GaAs/GaP interface, (001) orientation, at the in-plane lattice constant of GaP by ML-HSE06 + SOC (remark: this method failed a lab check) -> valence-band edge of the first layer above that of the second layer 0.7 eV